MoO₂(100) (P4₂/mnm) contact on CaF₂(111) (Fm-3m)
functional: ML-r2SCAN+rVV10 with HSE06 band edges
remark: this method failed a lab check
n-type Schottky barrier: 4.29 eV

R-3m Bi4Se3(0001) on P4/nmm WO3(001)
functional: ML-r2SCAN+rVV10 with HSE06 band edges
remark: this method failed a lab check
n-type Schottky barrier: -0.35 eV

I4/mmm La2BiO2(101) on C2/c YNbO4(010)
functional: ML-r2SCAN+rVV10 with HSE06 band edges
remark: this method failed a lab check
n-type Schottky barrier: 0.41 eV

Fm-3m Pb(100) on Cc Ga2Se3(010)
functional: ML-r2SCAN+rVV10 with HSE06 band edges
remark: this method failed a lab check
n-type Schottky barrier: 1.00 eV

YPt₃(100) (Pm-3m) contact on Lu₂O₃(100) (Ia-3)
functional: ML-r2SCAN+rVV10 with HSE06 band edges
remark: this method failed a lab check
n-type Schottky barrier: 2.12 eV

TaSe₃(10-2) (P2₁/m) contact on MoS₂(0001) (R3m)
functional: ML-r2SCAN+rVV10 with HSE06 band edges
remark: this method failed a lab check
n-type Schottky barrier: 0.92 eV

Ti₂AlC(0001) (P6₃/mmc) contact on BaBr₂(001) (Pnma)
functional: ML-r2SCAN+rVV10 with HSE06 band edges
remark: this method failed a lab check
n-type Schottky barrier: 0.65 eV

ZrSiSe(001) (P4/nmm) contact on SrCaSi(100) (Pnma)
functional: ML-r2SCAN+rVV10 with HSE06 band edges
remark: this method failed a lab check
n-type Schottky barrier: 0.91 eV

Fm-3m Co2FeAl(110) on Fm-3m Rb2TeCl6(111)
functional: ML-r2SCAN+rVV10 with HSE06 band edges
remark: this method failed a lab check
n-type Schottky barrier: 0.84 eV

Fd-3m HfMo2(111) on Fm-3m PbSe(111)
functional: ML-r2SCAN+rVV10 with HSE06 band edges
remark: this method failed a lab check
n-type Schottky barrier: -0.35 eV

YH₂(111) (Fm-3m) contact on BP(110) (F-43m), lattice match 3
functional: ML-r2SCAN+rVV10 with HSE06 band edges
remark: this method failed a lab check
n-type Schottky barrier: 1.20 eV

Cmcm V2B3(010) on P212121 Ag2SiO3(001)
functional: ML-r2SCAN+rVV10 with HSE06 band edges
remark: this method failed a lab check
n-type Schottky barrier: 0.27 eV

Fm-3m InTe(100) on Ia-3 Lu2O3(110)
functional: ML-r2SCAN+rVV10 with HSE06 band edges
remark: this method failed a lab check
n-type Schottky barrier: 2.55 eV

Ni₃Si(110) (Pm-3m) contact on Si₂N₂O(110) (Cmc2₁)
functional: ML-r2SCAN+rVV10 with HSE06 band edges
remark: this method failed a lab check
n-type Schottky barrier: 4.05 eV

Al(110) (Fm-3m) contact on Mg₂NF(001) (I4₁/amd)
functional: ML-r2SCAN+rVV10 with HSE06 band edges
remark: this method failed a lab check
n-type Schottky barrier: 1.07 eV

Bi₃Se₄(0001) (R-3m) contact on CaZn₂P₂(0001) (P-3m1)
functional: ML-r2SCAN+rVV10 with HSE06 band edges
remark: this method failed a lab check
n-type Schottky barrier: 1.44 eV

HoAs(100) (Fm-3m) contact on PtS(101) (P4₂/mmc)
functional: ML-r2SCAN+rVV10 with HSE06 band edges
remark: this method failed a lab check; 4f levels left out
n-type Schottky barrier: 0.68 eV

P4/mmm CuAu(001) on I41/amd LuPO4(110)
functional: ML-r2SCAN+rVV10 with HSE06 band edges
remark: this method failed a lab check
n-type Schottky barrier: 2.97 eV

P63/mmc Ti2GaN(0001) on Pbcn MgTe2O5(110)
functional: ML-r2SCAN+rVV10 with HSE06 band edges
remark: this method failed a lab check
n-type Schottky barrier: 1.83 eV

R-3c Ti2O3(0001) on I4/mmm Ba2ZnN2(110)
functional: ML-r2SCAN+rVV10 with HSE06 band edges
remark: this method failed a lab check
n-type Schottky barrier: -0.07 eV

TiN(100) (Fm-3m) contact on CaMoO₄(001) (I4₁/a)
functional: ML-r2SCAN+rVV10 with HSE06 band edges
remark: this method failed a lab check
n-type Schottky barrier: 0.30 eV

Rh(111) (Fm-3m) contact on Mg₂NF(001) (I4₁/amd)
functional: ML-r2SCAN+rVV10 with HSE06 band edges
remark: this method failed a lab check
n-type Schottky barrier: 1.91 eV

P6/mmm AlB2(0001) on Fm-3m CaO(100)
functional: ML-r2SCAN+rVV10 with HSE06 band edges
remark: this method failed a lab check
n-type Schottky barrier: 3.08 eV

LiZn(100) (Fd-3m) contact on AlP(110) (F-43m)
functional: ML-r2SCAN+rVV10 with HSE06 band edges
remark: this method failed a lab check
n-type Schottky barrier: 0.64 eV